Machine-learning estimates for known or invented materials:

Formula & Theory & Remark & Conduction band discontinuity ΔE$_c$ (positive if higher in the second layer) [eV] \\
\hline
In$_{0.25}$Al$_{0.625}$Ga$_{0.125}$As$_{0.25}$P$_{0.75}$/In$_{0.0625}$Al$_{0.625}$Ga$_{0.3125}$As heterojunction on a (110) Ge substrate & ML-HSE06 + SOC & this method failed a lab check & 0.14 \\
GaSb/In$_{0.125}$Al$_{0.75}$Ga$_{0.125}$As$_{0.8125}$Sb$_{0.1875}$ heterojunction on a (001) GaSb substrate & ML-HSE06 + SOC & this method failed a lab check & 0.00 \\
In0.1875Ga0.8125As0.625Sb0.375/Al0.5625Ga0.4375P0.375Sb0.625 on In0.75Al0.25As(001) & ML-HSE06 + SOC & this method failed a lab check & 0.61 \\
In0.125Al0.6875Ga0.1875P/In0.0625Ga0.9375As on InP(110) & ML-HSE06 + SOC & this method failed a lab check & -0.41 \\
InAlAs (68.75% In)/In$_{0.25}$Al$_{0.3125}$Ga$_{0.4375}$Sb heterojunction on a (001) InP substrate & ML-HSE06 + SOC & this method failed a lab check & 0.61 \\
Al0.0625Ga0.9375As0.5625Sb0.4375/Al0.625Ga0.375As0.6875Sb0.3125 on In0.75Al0.25As(001) & ML-HSE06 + SOC & this method failed a lab check & 0.45 \\
AlGaAs (62.5% Al)/AlAsP (75% P) heterojunction on a (110) GaAs substrate & ML-HSE06 + SOC & this method failed a lab check & -0.43 \\
SnGe (25% Ge)/GaP heterojunction on a (001) InP substrate & ML-HSE06 + SOC & this method failed a lab check & -0.09 \\
Hg$_{0.6875}$Cd$_{0.0625}$Mg$_{0.25}$S$_{0.6875}$Te$_{0.3125}$/MgSe heterojunction on a (001) Hg$_{0.625}$Cd$_{0.375}$S substrate & ML-HSE06 + SOC & this method failed a lab check & 1.52 \\
GaAsSb (87.5% Sb)/GaAsSb (62.5% Sb) heterojunction on a (110) GaSb substrate & ML-HSE06 + SOC & this method failed a lab check & -0.31 \\
Al$_{0.8125}$Ga$_{0.1875}$As$_{0.375}$Sb$_{0.625}$/AlAsSb (62.5% Sb) heterojunction on a (001) GaSb substrate & ML-HSE06 + SOC & this method failed a lab check & -0.04 \\
In$_{0.125}$Ga$_{0.875}$As$_{0.8125}$P$_{0.1875}$/Al$_{0.8125}$Ga$_{0.1875}$As$_{0.125}$P$_{0.875}$ heterojunction on a (001) GaAs$_{0.125}$Sb$_{0.875}$ substrate & ML-HSE06 + SOC & this method failed a lab check & 0.24 \\
InAs0.1875P0.8125/GaSb on InAs0.75P0.25(001) & ML-HSE06 + SOC & this method failed a lab check & 0.59 \\
InP/CdMgS (12.5% Cd) heterojunction on a (001) InP substrate & ML-HSE06 + SOC & this method failed a lab check & 0.77 \\
In0.9375Al0.0625P/In0.0625Al0.9375As on InAs(001) & ML-HSE06 + SOC & this method failed a lab check & 0.32 \\
SiGe (56.25% Ge)/Zn$_{0.1875}$Mg$_{0.8125}$S$_{0.9375}$Te$_{0.0625}$ heterojunction on a (110) Si substrate & ML-HSE06 + SOC & this method failed a lab check & 0.31 \\
GaN/InAlN (12.5% In) heterojunction on a (0001) In$_{0.125}$Ga$_{0.875}$N substrate & ML-HSE06 + SOC & this method failed a lab check & 0.66 \\
Si0.34375Ge0.65625/Si0.96875Sn0.03125 on Si(001) & ML-HSE06 + SOC & this method failed a lab check & -0.24 \\
InGaAs (18.75% In)/InP heterojunction on a (110) InP substrate & ML-HSE06 + SOC & this method failed a lab check & 0.34 \\
In0.5625Al0.4375P/In0.75Ga0.25P on In0.9375Ga0.0625P(001) & ML-HSE06 + SOC & this method failed a lab check & -0.34 \\
InAsP (31.25% P)/GeSn (6.25% Sn) heterojunction on a (001) Zn$_{0.75}$Cd$_{0.25}$Se substrate & ML-HSE06 + SOC & this method failed a lab check & 0.24 \\
In0.75Al0.25As/In0.625Al0.375As0.875Sb0.125 on GaSb(001) & ML-HSE06 + SOC & this method failed a lab check & 0.14 \\
In$_{0.625}$Al$_{0.375}$As$_{0.3125}$P$_{0.6875}$/InAs heterojunction on a (001) GaAs substrate & ML-HSE06 + SOC & this method failed a lab check & -0.83 \\
AlSb/AlAsSb (62.5% Sb) heterojunction on a (001) InAs substrate & ML-HSE06 + SOC & this method failed a lab check & -0.22 \\